| crystal | symmetry | case | method | remark | result |
|---|---|---|---|---|---|
| Ba2B4Se13 | P2_1/c | I(Se) | ML-DD-RSH-CAM | further charges may be stable | transition level above valence band (0/-1) 1.31 eV |
| AgCdBeBS4 | I-4 | Ag on Be's site | ML-r2SCAN+rVV10 with HSE06 band edges | further charges may be stable | transition level above valence band (+1/0) 0.27 eV |